Task: estimate the ML-DFT-HSE06 result for YRhSbO$_{6}$ [P$\bar{3}$1c].
Answer: estimated bandgap 1.57 eV

Task: estimate the ML-DD-r²SCANH with spin-orbit coupling result for the strontium zinc aluminum nitride Sr$_{2}$ZnAl$_{2}$N$_{4}$ [C2/c].
Answer: estimated bandgap 3.83 eV

Task: estimate the ML-DFT-HSE06 result for the calcium mercury oxide Ca$_{2}$Hg$_{3}$O$_{8}$ [P6$_{3}$mc].
Answer: estimated bandgap 1.82 eV

Q: What does ML-DFT-HSE06 give for Na$_{2}$LiZn$_{3}$H$_{3}$Se$_{3}$ [F$\bar{4}$3m]?
A: The estimated bandgap is 3.18 eV.

Q: What does ML-GW (G0W0@r²SCAN) give for the lanthanum magnesium tungsten oxide La$_{2}$MgWO$_{6}$ [P$\bar{1}$]?
A: The estimated bandgap is 1.60 eV.

Task: estimate the ML-DFT-HSE06 result for Fr$_{2}$PoBr$_{4}$Cl$_{2}$ [I4/mmm].
Answer: estimated bandgap 3.32 eV

Q: What does ML-DFT-HSE06 give for SnBi4Sb4Pd6Pt12 [Cm]?
A: The estimated bandgap is 0.00 eV.

Q: What does ML-DFT-HSE06 give for the mercury zinc sulfide HgZn$_{3}$S$_{4}$ [P4$_{3}$2$_{1}$2]?
A: The estimated bandgap is 2.41 eV.

Q: What does ML-DFT-HSE06 give for AlInNi$_{14}$Sb$_{2}$Pt$_{14}$ [P4/mmm]?
A: The estimated bandgap is 0.00 eV.

Task: estimate the ML-DFT-HSE06 result for AgPSe$_{4}$ [P$\bar{1}$].
Answer: estimated bandgap 0.93 eV

Q: What does ML-DFT-HSE06 give for the beryllium tin selenide Be$_{6}$SnSe$_{8}$ [P$\bar{4}$2m]?
A: The estimated bandgap is 1.62 eV.

Q: What does ML-DFT-HSE06 give for Ge$_{2}$TeI$_{2}$ [R$\bar{3}$m]?
A: The estimated bandgap is 1.64 eV.

Q: What does ML-DFT-HSE06 give for the rubidium scandium protactinium selenide Rb$_{2}$Sc$_{2}$PaSe$_{6}$ [C2/m]?
A: The estimated bandgap is 1.86 eV.

Q: What does ML-DFT-HSE06 give for the Cs-Ca-Eu-Bi compound Cs$_{2}$CaEuBi$_{2}$ [C2]?
A: The estimated bandgap is 1.38 eV.

Task: estimate the ML-DFT-HSE06 result for the barium bismuth aluminum oxide Ba$_{2}$BiAlO$_{6}$ [P2$_{1}$/m].
Answer: estimated bandgap 1.93 eV

Task: estimate the ML-DFT-HSE06 result for Ba$_{2}$LaLuGa$_{2}$O$_{8}$ [P2$_{1}$].
Answer: estimated bandgap 5.43 eV

Q: What does ML-DFT-HSE06 give for BeV2O6 [I41/acd]?
A: The estimated bandgap is 4.19 eV.

Task: estimate the ML-DFT-HSE06 result for Te$_{2}$S [C2/m].
Answer: estimated bandgap 0.77 eV

Q: What does ML-DFT-HSE06 give for PAsTe$_{2}$Se$_{2}$ [P$\bar{3}$m1]?
A: The estimated bandgap is 0.25 eV.

Q: What does ML-DFT-HSE06 give for HfThFe$_{4}$Si$_{2}$Te$_{5}$O$_{9}$ [P2$_{1}$/c]?
A: The estimated bandgap is 0.80 eV.

Task: estimate the ML-DFT-HSE06 result for BiAl3Te6 [P-31m].
Answer: estimated bandgap 1.79 eV

Q: What does ML-GW (G0W0@r²SCAN) give for AgPtGaO4 [Imma]?
A: The estimated bandgap is 2.14 eV.

Q: What does ML-DFT-HSE06 give for K$_{5}$Au$_{2}$N$_{8}$Cl$_{3}$O$_{33}$ [P$\bar{1}$]?
A: The estimated bandgap is 3.65 eV.

Q: What does ML-DFT-HSE06 give for the Ni-Ag-Pt compound Ni$_{6}$Ag$_{5}$Pt [Immm]?
A: The estimated bandgap is 0.00 eV.